Estimates, from a fitted model

For each compound: ML-estimated band gap [eV]; ML-estimated Young's modulus [GPa]; ML-estimated energy of formation [eV/atom]; ML-estimated θ_D [K]
strontium orthogermanate, 5.08, 109, -2.86, 401
Cs3Sb1.87Bi0.13Br9, 2.48, 18.1, -1.31, 127
CsCd0.29Sn0.71Cl3 (Pnma, no. 62), 3.14, 25.5, -1.66, 165
As0.4GaSb0.6, 0.72, 93, -0.29, 295
P2Se5Sr2 (P21, no. 4), 2.03, 42.5, -1.12, 205
Zr0.9216Hf0.0384FeO3, 1.98, 179, -2.80, 494
Ag1.4Li0.6Se, 0.92, 41.1, -0.48, 180
TlS3, 2.09, 23.6, -0.16, 156
BaZnSeO, 3.33, 78, -2.03, 252
SrTlBiO3, 2.62, 47.5, -1.74, 189
Tb2SSe2 (Cmcm, no. 63), 1.99, 87, -2.23, 249
Bi2O9Te2, 2.84, 143, -1.23, 351
Nd0.05Sm0.95ScO3, 5.54, 221, -3.90, 514
CuCCl5, 3.75, 14.4, -0.45, 171
InSi0.05Ge0.95S3, 2.23, 47.0, -0.61, 226
HgTa2B0.15As1.85O11, 3.68, 110, -2.07, 332
Cu2H3BrO3, 2.53, 53, -0.91, 305
KAgS, 1.87, 41.0, -0.79, 224
Ta0.04Nb0.96AgSe2O7, 3.07, 84, -1.43, 332
Cs2InP2S7 (C2/c, no. 15), 2.75, 22.0, -0.88, 171
CsFe2AgSe4, 0.79, 27.0, -0.60, 159
K0.75Rb0.25Zn2BCl2O3, 6.28, 35.0, -2.10, 243
K3TlSn3Te8, 0.91, 22.0, -0.57, 126
NaAuS2 (P4/mbm, no. 127), 1.59, 31.7, -0.54, 179
Y0.98Ce0.02PO4, 8.48, 163, -3.43, 565
HoCoO2.91S0.09, 2.23, 181, -2.70, 430
GeW3Se8, 1.13, 71, -0.51, 216
NdRuO3, 0.36, 169, -2.46, 414
BaCu2SnO4, 1.91, 79, -1.69, 300
cesium tetrachloroaurate(III), 2.43, 13.0, -1.09, 111
CLa1.3Nd0.7O5, 5.56, 120, -3.13, 395
Ca2Cu3(IO2)2, 1.98, 56, -1.65, 238